This document contains no calculations or measurements, only machine-learned estimates of what each named method would give. Some random noise has been added.

As for beryllium (hcp) on SiGe(100) with the Pd_i defect at the interface (remark: an idealized interface), the segregation energy with ML-DFT (r2SCAN) comes out at -1.8 eV.
As for one Pd atom in an interstitial position at the interface of TiRh3 on SiGe(110) (remark: an idealized interface), the segregation energy per atom (most stable interface position minus a position inside the semiconductor) with ML-DFT (r2SCAN) comes out at about -1.6 eV.
Question: For a substitutional B atom where titanium disilicide meets germanium(111) (remark: an idealized interface), what is the bulk-to-interface transfer energy (dopant energy at the best interface site minus that in the semiconductor) in ML-DFT (r2SCAN)? Answer: about -1.0 eV.
Within ML-DFT (r2SCAN), the best-site segregation energy for Be on the Ge sublattice at an interface site in the niobium digermanide/germanium(110) stack (remark: an idealized interface) comes to -0.6 eV.
ML-DFT (r2SCAN) puts the dopant segregation energy (best interface site relative to the semiconductor interior, negative if the interface is preferred) for Cu at an interstitial site in the interfacial region of rhodium silicide/germanium(100) (remark: an idealized interface) at -1.8 eV.
For reference, the ML-DFT (r2SCAN) dopant segregation energy (positive if the dopant prefers the semiconductor interior to every interface site) for the Zr5Ge3 (Mn5Si3 type)/SiGe(110) interface with the Nb_i defect (remark: an idealized interface) is -1.94 eV.
With the ML-DFT (r2SCAN) functional, the segregation energy (dopant energy at the best interface site minus that inside the semiconductor) for the Ta_i defect in the interfacial region of Ni4B3/silicon(100) (remark: an idealized interface) works out to -3.8 eV.
In the case of an extra Nb atom between lattice sites at the buried interface of BaGe6 (relaxed from COD 4341768)-covered silicon(100) (remark: an idealized interface), the interfacial dopant segregation energy from ML-DFT (r2SCAN) is -1.93 eV.
Density functional theory with ML-DFT (r2SCAN) puts the dopant segregation energy for the Mo3Ge/silicon(111) interface with one Mo atom in an interstitial position (remark: an idealized interface) at -3.0 eV.
In ML-DFT (r2SCAN), the dopant segregation energy associated with substitutional B on the Si site at the interface of molybdenum on SiGe(100) (remark: an idealized interface) is -1.4 eV.
Applied to PdIn (CsCl type) on germanium(100) with an interstitial Pd atom at the interface (remark: an idealized interface), ML-DFT (r2SCAN) gives the best-site segregation energy as -2.0 eV.
Result for B substituting for Si at the buried interface of lithium-covered SiGe(100) (remark: an idealized interface), ML-DFT (r2SCAN) level, segregation energy (negative when the best interface site is more stable than a site inside the semiconductor): about -0.4 eV.
At the ML-DFT (r2SCAN) level, the best-site segregation energy (interface minus semiconductor interior) for B at an interstitial site at the interface of Zr2Ag on germanium(100) (remark: an idealized interface) is about -3.92 eV.
Result for Se occupying one Si site at the interface of ScAg (relaxed from COD 1509537) on silicon(110) (remark: an idealized interface), ML-DFT (r2SCAN) level, segregation energy (dopant energy at the best interface site minus that inside the semiconductor): -3.9 eV.
Based on ML-DFT (r2SCAN), the segregation energy per atom (most stable interface position minus a position inside the semiconductor) for gadolinium on silicon(100) with an interstitial Fe atom at the interface (remark: an idealized interface) is estimated at -2.1 eV.
[ML-DFT (r2SCAN)] The minimum segregation energy (interface minus semiconductor interior, at the most favourable site) for YZn3 on silicon(110) with a substitutional Be atom at the interface (remark: an idealized interface) is -1.3 eV.
